lead(II) chromate (I4₁/amd), K incorporated on the Pb sublattice (K_Pb) / an ML model of the study of a defect (r2SCAN, against HSE06's band edges, with one trapped carrier's self-interaction removed) (remark: further charges may be stable) / formation energy of the defect with the Fermi level at mid-gap, under growth conditions that favour it 0.77 eV
In₂ZnCsAs₃ (P4₂/mmc), H interstitial (Hᵢ) / an ML model of the study of a defect (r2SCAN+rVV10, against HSE06's band edges) (remark: further charges may be stable) / formation energy of the defect with the Fermi level at mid-gap, under growth conditions that favour it 1.28 eV
calcium wolframate (I4₁/a), F incorporated on the O sublattice (F_O), under the most favorable growth conditions for the defect / ML-r2SCAN with HSE06 band edges (remark: further charges may be stable) / energy of defect formation with the Fermi level at the gap centre 0.44 eV
Zn₃MgSe₄ (I4̄2m), Eu incorporated on the Mg sublattice (Eu_Mg), under the most favorable growth conditions for the defect / ML-r2SCAN with HSE06 band edges (remark: further charges may be stable) / energy of defect formation with the Fermi level at the gap centre 1.32 eV